Rough figures, taken from calculations and perturbed at random.

Modelling migration of the hydrogen interstitial in polar orthorhombic hafnium oxide (1+ charge state) with approximate hybrid DFT (HSE06), one finds that the migration energy along [0 0 1] is about 0.9 eV.
The approximate DFT (r2SCAN) functional places the 3D migration barrier for Ru migration by the interstitial mechanism in Y2O3 (Ia-3, bixbyite, charge +1, unpaired electrons: 1) (remark: If the spin changes on the way, to 3 unpaired electrons, the barrier in r2SCAN could be as low as 2.10 eV; If the spin changes on the way, to 3 unpaired electrons, the barrier in HSE06 could be as low as 2.14 eV) at 2.44 eV.
Here the 3D migration barrier for Al migration by the interstitial mechanism in GaSb (F-43m, zinc-blende, charge +1) is given by approximate hybrid DFT (HSE06) as 2.01 eV.
The approximate hybrid DFT (HSE06) number for the migration energy barrier Em parallel to the (0 0 1) plane of Ru migration by the interstitial mechanism in SiC (P63mc, 4H, charge 0) is about 1.4 eV.
In approximate hybrid DFT (HSE06), the 3D migration barrier associated with migration of the fluorine interstitial in corundum alumina (1- charge state) is 2.0 eV.
The short answer is that the approximate DFT (r2SCAN) migration energy barrier Em parallel to the (0 0 1) plane for migration of the sulfur interstitial in hexagonal lanthanum oxide (2- charge state) (remark: In r2SCAN a form with the displaced host atom further from the guest, or the host further rearranged, lies up to 1.2 eV below the lowest compact form; The lowest form's or the saddle's largest moves, in the smaller cell and then in HSE06, add up to over 0.8 Å, so HSE06's value is less sure) is 1.50 eV.
Turning to Ag migration by the interstitial mechanism in WS2 (P63/mmc, bulk 2H, charge +1), the approximate hybrid DFT (HSE06) migration energy barrier Em parallel to the (0 0 1) plane amounts to 0.6 eV.
For migration of the silver interstitial in hexagonal lanthanum oxide (1+ charge state), the migration energy barrier Em parallel to the (0 0 1) plane at the approximate DFT (r2SCAN) level of theory is about 0.54 eV.
Density functional theory with approximate DFT (r2SCAN) puts the 3D migration barrier for H migration by the interstitial mechanism in Si (Fd-3m, diamond-cubic, charge +1) at 0.4 eV.
According to approximate DFT (r2SCAN), the 3D migration barrier for Fe migration by the interstitial mechanism in In2O3 (Ia-3, bixbyite, charge +2, unpaired electrons: 4) equals about 0.80 eV.
Approximate hybrid DFT (HSE06) puts the 3D migration barrier for migration of the palladium interstitial in zinc-blende boron nitride (neutral charge state) at about 2.49 eV.
Next is Au migration by the interstitial mechanism in YF3 (Pnma, orthorhombic, charge +3), where approximate hybrid DFT (HSE06) puts the 3D migration barrier at about 2.00 eV.
